formula & functional & ρ [g/cm3] \\
\hline
a-Ge31Sb19Te50 & an ML model of a learned potential & 5.72 \\
a-Al2O3-Sc2O3-TiO2 (36.7 mol% Sc2O3 and 16.5 mol% TiO2, balance Al2O3) & an ML model of a learned potential & 3.41 \\
a-As13Ga9Ge34Se37Te7 & an ML model of a learned potential & 4.78 \\
amorphous Al80Si20 oxide & an ML model of a learned potential & 2.79 \\